ML estimates for possibly hypothetical materials (not first-principles results).

crystal  space group  case  method  remark  (−/0) level relative to the valence band maximum [eV]
Hf₂ON₂  C2/c  Hf-on-O antisite (HfO)  ML-HSE06  further charges may be stable  2.9